At the ML-r2SCAN+rVV10 level, Co4Si10Sn6Pt5 (space group P21/c) shows a B0 of 149 GPa.
At the ML-r2SCAN+U level, MnSnVO6 (space group Cm) shows a B0 of 163 GPa.
According to ML-r²SCAN, ZnAl4P4Se (space group R3m) has a B0 of 85 GPa.
According to ML-r²SCAN, Nd2AlGe6 (space group C2/m) has a B0 of 77 GPa.